Machine-learning estimates, not calculations

## R-3m PdCoO2(0001) on R-3m RbTmO2(10-14)
surrogate r²SCAN+rVV10 results
remark: this method failed a lab check: work of separation
interface separation energy: 1.6 J/m²